| compound | symmetry | functional | remark | result |
|---|---|---|---|---|
| Ba2Sc3Ge3O | C2/m | ML-GGA-PBEsol | - | resistivity ρ at 300 K 128 μΩ cm |
| CuAu(101) on HfC(001) (rock salt structure) | - | ML-r²SCAN+rVV10 | this method failed a lab check | work of separation (WoS) 2.22 J m⁻² |
| Ge2SeS | Pm | ML-r²SCAN+rVV10 | - | modulus of rigidity (G) 21.2 GPa |
| amorphous Si86Y14 oxide | - | an ML model of a learned potential | - | ρ 2.55 g/cm^3 |
| ordered Hf1.5Ti0.5Sc3Si3 | I4/mmm | ML-r²SCAN | - | bulk modulus B_0 107 GPa |
| Ba2Sc2Se5 | P-1 | ML-r²SCAN | - | m_e* 1.02 mₑ |
| cubic LuPd (110) contact on cubic CdS (110) | - | ML-r²SCAN+rVV10 with HSE06 band edges | this method failed a lab check | n-type Schottky barrier -0.10 eV |
| CaCu3Y3 | R-3m | ML-r²SCAN | - | ħω_p 2.58 eV |